# Values estimated by a neural network for known or invented materials

WS2 monolayer–a-Ga0.7Ti0.3O1.65 interface by ML-r2SCAN with hybrid band edges (remark: a learned potential made the glass; this method failed a lab check) → electron barrier 0.6 eV
I41/amd TbAsO4(100) on Fm-3m Ag(111) by ML-r2SCAN+rVV10 (remark: this method failed a lab check) → work of separation 0.8 J/m²
non-crystalline S0.71Al0.21Si0.08 by ML-r2SCAN+rVV10 (remark: a learned potential made the glass) → density 2.2 g/cm³
InSiO3 (space group P-31m), Cl_O defect by ML-DD-RSH-CAM (remark: further charges may be stable) → transition level above valence band (+1/0) 4.7 eV